Surrogate-model predictions for possibly hypothetical materials:

We ran ML-r²SCAN on a (110) slab of tetragonal Zr<sub>4</sub>VInNi<sub>2</sub> intermetallic (space group P-42m) and found that its surface energy σ is 1.75 J/m^2.